ML estimates for real and hypothetical materials

RuSc (space group P$\bar{6}$m2, No. 187) by ML-DFT (r2SCAN) -> highest plasma frequency 6.5 eV
Y$_{3}$Rh$_{2}$PdIn$_{3}$ (space group I4/mmm, No. 139) by ML-DFT (r2SCAN) -> highest plasma frequency 4.4 eV
La3Mg3Ni2Cu (space group P-62m) by ML-DFT (r2SCAN) -> highest plasma frequency 4.1 eV
Ru$_{7}$AlSb$_{2}$P$_{2}$ (space group I4/mmm, No. 139) by ML-DFT (r2SCAN) -> highest plasma frequency 4.6 eV
Sr$_{2}$Zn$_{4}$SnGa$_{3}$ (space group P$\bar{4}$m2, No. 115) by ML-DFT (r2SCAN) -> highest plasma frequency 6.0 eV
La8Sb3NSe4 (space group R-3m) by ML-DFT (r2SCAN) -> highest plasma frequency 2.7 eV
BaIrSiBi$_{2}$ (space group P2$_{1}$/m, No. 11) by ML-r²SCAN+rVV10 -> highest plasma frequency 4.2 eV
La$_{3}$LuZn$_{16}$SnPd$_{3}$ (space group P3m1, No. 156) by ML-DFT (r2SCAN) -> highest plasma frequency 3.3 eV
LaOsZn$_{6}$ (space group P6/mmm, No. 191) by ML-DFT (r2SCAN) -> highest plasma frequency 4.2 eV
Mg$_{4}$GaIn (space group C2/c, No. 15) by ML-DFT (r2SCAN) -> highest plasma frequency 5.7 eV
Sc$_{4}$IrCu (space group P4/mmm, No. 123) by ML-DFT (r2SCAN) -> highest plasma frequency 3.4 eV
NbCr6Ru (space group Amm2) by ML-DFT (r2SCAN) -> highest plasma frequency 2.8 eV